{"formula": "interface of GaSb with In₀.₀₆₂₅Al₀.₅₆₂₅Ga₀.₃₇₅As₀.₄₃₇₅Sb₀.₅₆₂₅, (001) orientation, at the in-plane lattice constant of InP", "xc": "ML-HSE06 + SOC", "remark": "this method failed a lab check", "conduction band offset (In₀.₀₆₂₅Al₀.₅₆₂₅Ga₀.₃₇₅As₀.₄₃₇₅Sb₀.₅₆₂₅ relative to GaSb) [eV]": 0.1}
{"formula": "Ge/InP on Ge(110)", "xc": "ML-HSE06 + SOC", "remark": "this method failed a lab check", "conduction band offset (InP relative to Ge) [eV]": -0.1}
{"formula": "interface of GaAs with In₀.₁₈₇₅Al₀.₈₁₂₅As₀.₅Sb₀.₅, (001) orientation, at the in-plane lattice constant of InP", "xc": "ML-HSE06 + SOC", "remark": "this method failed a lab check", "conduction band offset (In₀.₁₈₇₅Al₀.₈₁₂₅As₀.₅Sb₀.₅ relative to GaAs) [eV]": 0.7}
{"formula": "interface of GaAs₁₋ₓSbₓ (x = 0.75) with Zn₀.₈₁₂₅Mg₀.₁₈₇₅S₀.₇₅Te₀.₂₅, (110) orientation, at the in-plane lattice constant of InP", "xc": "ML-HSE06 + SOC", "remark": "this method failed a lab check", "conduction band offset (Zn₀.₈₁₂₅Mg₀.₁₈₇₅S₀.₇₅Te₀.₂₅ relative to GaAs₀.₂₅Sb₀.₇₅) [eV]": -0.2}
{"formula": "Al0.4375Ga0.5625Sb/AlAs0.0625Sb0.9375 on Al0.625Ga0.375Sb(001)", "xc": "ML-HSE06 + SOC", "remark": "this method failed a lab check", "conduction band offset (AlAs₀.₀₆₂₅Sb₀.₉₃₇₅ relative to Al₀.₄₃₇₅Ga₀.₅₆₂₅Sb) [eV]": 0.1}
{"formula": "interface of InₓGa₁₋ₓAs (x = 0.6875) with GaAs, (001) orientation, at the in-plane lattice constant of InP", "xc": "ML-HSE06 + SOC", "remark": "this method failed a lab check", "conduction band offset (GaAs relative to In₀.₆₈₇₅Ga₀.₃₁₂₅As) [eV]": 0.3}
{"formula": "interface of Cd₀.₂₅Mg₀.₇₅S₀.₀₆₂₅Te₀.₉₃₇₅ with HgₓMg₁₋ₓTe (x = 0.5625), (001) orientation, at the in-plane lattice constant of CdTe", "xc": "ML-HSE06 + SOC", "remark": "this method failed a lab check", "conduction band offset (Hg₀.₅₆₂₅Mg₀.₄₃₇₅Te relative to Cd₀.₂₅Mg₀.₇₅S₀.₀₆₂₅Te₀.₉₃₇₅) [eV]": -0.9}
{"formula": "interface of InₓGa₁₋ₓSb (x = 0.1875) with InₓGa₁₋ₓAs (x = 0.625), (001) orientation, at the in-plane lattice constant of InP", "xc": "ML-HSE06 + SOC", "remark": "this method failed a lab check", "conduction band offset (In₀.₆₂₅Ga₀.₃₇₅As relative to In₀.₁₈₇₅Ga₀.₈₁₂₅Sb) [eV]": -0.8}